Estimates, from a fitted model

In contrast, BaBrI0.4F0.6 has an ML-estimated band-gap energy of 5.47 electron volts.
entry: Pr4NbCd2CO12 | ML-estimated forbidden gap | 3.39 eV